# ML estimates for real and hypothetical materials

Calculations on the (101) surface of Rb2Li2GeO4 (space group P-1) with ML-r²SCAN yield an E_vac − E_VBM of 3.92 eV. Calculations on the (1 0 1) face of monoclinic FeAl₃₁O₄₈ (space group P2₁, monoclinic) with ML-r²SCAN yield an E_vac − E_VBM of 6.48 eV. With ML-r²SCAN, we obtain for the (1 1 -1) face of monoclinic Ag₂CuCoO₄ (space group P2/m, monoclinic) an E_vac − E_VBM of 5.28 eV. With ML-r²SCAN+rVV10, we obtain for the (1 3 2) face of orthorhombic SrLaAgSe₂S (space group Cmcm, orthorhombic) an E_vac − E_VBM of 4.77 eV. Calculations on the (0 1 1) face of orthorhombic CsTlP₂S₆ (space group Cmcm, orthorhombic) with ML-r²SCAN yield an E_vac − E_VBM of 5.63 eV. With ML-r²SCAN, we obtain for the (0 1 0) face of monoclinic K₂Mg₅B₄N₈ (space group C2/c, monoclinic) an E_vac − E_VBM of 3.38 eV. Calculations on the (0 0 1) face of monoclinic ZrSc₂In₄S₁₁ (space group C2/m, monoclinic) with ML-r²SCAN+rVV10 yield an E_vac − E_VBM of 6.49 eV. Calculations on the (0 0 1) face of tetragonal Ga₂CO (space group P-4m2, tetragonal) with ML-r²SCAN yield an E_vac − E_VBM of 5.42 eV. Calculations on the (0 1 0) face of orthorhombic HfZn₂SiP₄ (space group Pmn2₁, orthorhombic) with ML-r²SCAN yield an E_vac − E_VBM of 5.47 eV. Calculations on the (1 0 1) face of triclinic K₄PbO₄ (space group P-1, triclinic) with ML-r²SCAN+rVV10 yield an E_vac − E_VBM of 3.63 eV. With ML-r²SCAN, we obtain for the (10-12) surface of LaHfTaO6 (space group P-31c) an E_vac − E_VBM of 6.78 eV. Calculations on the (0001) face of hexagonal Rb₂LiP (space group P6₃/mmc, hexagonal) with ML-r²SCAN+rVV10 yield an E_vac − E_VBM of 1.58 eV.